Formula  Functional  Remark  Result
Ni₂Ge(001) [Pnma] with a SrCaSi(001) [Pnma] overlayer  ML-r2SCAN+rVV10 with HSE06 band edges  -  conduction band offset ΔE_c (positive if lower in Ni₂Ge) -0.25 eV
I4/m XeIF7(110) on Fd-3m ZnGa2O4(100)  ML-r2SCAN+rVV10 with HSE06 band edges  -  conduction band offset ΔE_c (positive if lower in ZnGa₂O₄) -0.26 eV
SrGd₂O₄(001) [Pnma] with a Rb₂ZnCl₄(001) [Pnma] overlayer  ML-r2SCAN+rVV10 with HSE06 band edges  4f levels left out  conduction band offset ΔE_c (positive if lower in SrGd₂O₄) -0.74 eV
MoS₂(0001) [P6₃/mmc] with a MnF₂(100) [P4₂/mnm] overlayer  ML-r2SCAN+rVV10 with HSE06 band edges  -  conduction band offset ΔE_c (positive if lower in MoS₂) 1.74 eV
Fm-3m SrS(100) on F-43m ScPdSb(100)  ML-r2SCAN+rVV10 with HSE06 band edges  -  conduction band offset ΔE_c (positive if lower in ScPdSb) 0.15 eV
NaYS₂(101̄4) [R3̄m] with a BN(0001) [P6₃/mmc] overlayer  ML-r2SCAN+rVV10 with HSE06 band edges  -  conduction band offset ΔE_c (positive if lower in NaYS₂) 1.27 eV
ZnAl₂O₄(100) [Fd3̄m] with a NiTiO₃(0001) [R3̄] overlayer  ML-r2SCAN+rVV10 with HSE06 band edges  -  conduction band offset ΔE_c (positive if lower in ZnAl₂O₄) -0.99 eV
CdP₂(100) [Pna2₁] with a PbSe(100) [Fm3̄m] overlayer  ML-r2SCAN+rVV10 with HSE06 band edges  -  conduction band offset ΔE_c (positive if lower in CdP₂) -1.46 eV
MoTe₂(0001) [P6₃/mmc] with a CaMg₂N₂(0001) [P3̄m1] overlayer  ML-r2SCAN+rVV10 with HSE06 band edges  -  conduction band offset ΔE_c (positive if lower in MoTe₂) 2.61 eV
BaMg₂As₂(0001) [P3̄m1] with a Tm₂O₂S(011̄1) [P3̄m1] overlayer  ML-r2SCAN+rVV10 with HSE06 band edges  4f levels left out  conduction band offset ΔE_c (positive if lower in BaMg₂As₂) 0.60 eV
ZrO₂(001) [P4₂/nmc] with a RbAlF₄(001) [P4/mbm] overlayer  ML-r2SCAN+rVV10 with HSE06 band edges  -  conduction band offset ΔE_c (positive if lower in ZrO₂) 4.98 eV
CaO(100) [Fm3̄m] with a Sr₂PdO₃(001) [Immm] overlayer  ML-r2SCAN+rVV10 with HSE06 band edges  -  conduction band offset ΔE_c (positive if lower in CaO) -2.64 eV
Ca₃AsP(001) [Pnma] with an AlAs(110) [F4̄3m] overlayer, fit 2  ML-r2SCAN+rVV10 with HSE06 band edges  -  conduction band offset ΔE_c (positive if lower in Ca₃AsP) -0.26 eV
P63mc InN(10-10) on P-43m Cu3VSe4(110), fit 2  ML-r2SCAN+rVV10 with HSE06 band edges  -  conduction band offset ΔE_c (positive if lower in Cu₃VSe₄) -1.57 eV
InGaN₂(100) [Pmc2₁] [wurtzite (11-20)] with a GdTaO₄(001) [P2/c] overlayer  ML-r2SCAN+rVV10 with HSE06 band edges  4f levels left out  conduction band offset ΔE_c (positive if lower in InGaN₂) 2.09 eV
SrMoO₄(001) [I4₁/a] with a HfZrO₄(001) [P1̄] [baddeleyite (001)] overlayer  ML-r2SCAN+rVV10 with HSE06 band edges  -  conduction band offset ΔE_c (positive if lower in SrMoO₄) 1.01 eV